Machine-learned estimates follow: all values approximate what the named method would give, and none is a calculation or measurement. Some random noise has been added.

For the segregation energy for the Al-on-Si substitution at the Si₃Ge(001) face beneath a layer of a-Ga₂O₃ (remark: an idealized interface; a learned potential made the glass), the ML-predicted r²SCAN value is -1.0 eV.
We report the ML-predicted HSE06 binding energy Eb for neutral pair from neutral constituents (energy released on pairing) for the (S_i + Pt_Ga) complex in CuAu-I ordered In0.5Ga0.5As (ordered alloy) as about 0.7 eV.
Modelling an interface holding 3.7e14 atoms/cm² of N between In(101) and RuSi(110) (remark: this method has passed no lab check, and failed one on pairs that react) with ML-predicted r2SCAN+rVV10, one finds that the relaxed interfacial work of separation is 1.65 J/m2.
With the ML-predicted HSE06 functional, the pair binding energy (neutral pair from neutral constituents, positive means attraction) for the (Liᵢ + Na(Si)) complex in diamond cubic silicon (Fd3̄m) works out to about 1.7 eV.
The ML-predicted r²SCAN result for the interface segregation energy (referenced to the dopant inside the semiconductor, negative if the best interface site attracts it) of one H atom in an interstitial position at the interface between SrSi and SiGe(110) (remark: an idealized interface) is -1.4 eV.
ML-predicted HSE06 puts the binding energy (positive if they attract) (between neutral defects) for the Hf-In pair (Hf$_\text{Si}$–In$_\text{Si}$) in zinc-blende SiGe (F$\bar{4}$3m, long-range-ordered alloy) at about 0.5 eV.
The ML-predicted r²SCAN result for the segregation energy of a-Al₂Mg₂O₅ on Si(001) with substitutional Zn at the interface (remark: an idealized interface; a learned potential made the glass) is about -0.5 eV.
We report the ML-predicted r²SCAN segregation energy (energy change on moving the dopant from inside the semiconductor to its most stable interface site) for the B_i defect at the interface of Si(111) with an overlayer of VGe₂ (CrSi2 type) (remark: an idealized interface) as -4.0 eV.
With the ML-predicted HSE06 functional, the association energy for neutral defects (isolated defects minus complex) for an interstitial fluorine atom neighboring cerium-site iron in ceria (cerium dioxide) (Fm-3m) works out to about 0.6 eV.
Our ML-predicted r²SCAN estimate of the work of adhesion (energy per area to part the interface into relaxed surfaces, leaving the impurity where the energy is lower) for an overlayer of W(110) on Hf-terminated HfB₂(0001) with 5.9e14 atoms/cm² of H at the buried interface (remark: not checked against measurements) is 3.9 J/m2.
The ML-predicted r2SCAN+rVV10 prediction for the work of separation after relaxation of the Cu(111)/N-terminated tungsten carbide-type TaN(0001) junction incorporating N at a dose of 3.8e14 cm^-2 (remark: this method has passed no lab check, and failed one on pairs that react) is about 2.3 J/m2.
In the case of SnO₂(101) covered first with Zr at a dose of 7.4e14 cm^-2 and then with Pd(001) (remark: not checked against measurements), the work of separation after relaxation from ML-predicted r²SCAN is 3.43 J/m2.
For the defect in diamond-cubic Ge (Fd3̄m, no. 227) made by adding the Cr interstitial to the C3V cluster, ML-predicted HSE06 gives the neutral-interstitial binding energy as 4.40 eV.
We report the ML-predicted HSE06 E_bind (energy cost of separating the pair) for neutral pair from neutral constituents for lithium at an interstitial site paired with a substitutional gallium impurity at the hafnium site in monoclinic ordered Hf₀.₅Zr₀.₅O₂ (Pc, ordered alloy) as about 5.1 eV.
In ML-predicted HSE06, the neutral-interstitial binding energy associated with a monovacancy with one S substituted in its first shell in diamond cubic Si (No. 227) with one Ag atom in an interstitial position attached is 4.1 eV.
The ML-predicted r²SCAN prediction for the relaxed separation energy per unit area of the In(101)-on-BaF₂(111) interface carrying a sheet density of 1.1e15 S atoms per cm² (remark: not checked against measurements) is 0.1 J/m2.
For a substitutional Mn atom paired with a Ta interstitial (Mn(Si)–Ta(i)) in Si, the binding energy (positive = bound) for neutral defects at the ML-predicted HSE06 level of theory is about 2.8 eV.
Entry for an extra Nb atom between lattice sites sitting between the Rh₂Ge (Co2Si type) film and the Si(001) surface (remark: an idealized interface): ML-predicted r²SCAN segregation energy = -2.3 eV.
